formula & symmetry & method & electron-phonon resistivity at 300 K [micro-ohm cm] \\
\hline
Ir2 Pd6 Se21 V4 & R3m & ML-r2SCAN & 151 \\